Estimates for ideal, clean interfaces

film of tetragonal Ti2N(110) on columbite CaNb2O6(100) by ML-r²SCAN+rVV10 (remark: this method failed a lab check: work of separation) → work of separation 1.57 J/m²